According to ML-r²SCAN, a (100) slab of Na3Cd2Br7 (Cmc21) has an ionization potential of 6.99 eV.
At the ML-r²SCAN+U+rVV10 level, a (110) slab of Fe5Ge3O12 (Fdd2) shows an ionization potential of 5.59 eV.